Rough figures, taken from calculations and perturbed at random

Calculations on substitutional C on the O sublattice in bixbyite In2O3 with approximate HSE06 (remark: at or just beyond a band edge in HSE06) yield a transition level above valence band (+2/-1) of 2.43 eV.

With approximate HSE06, we obtain for Al substituting for Ge paired with a single P atom replacing Ge at nearest-neighbour distance in quartz-type GeO2 (remark: the host may rearrange around P_Ge(-1)) a pair binding energy for a Fermi level at the conduction band's bottom of 0.86 eV.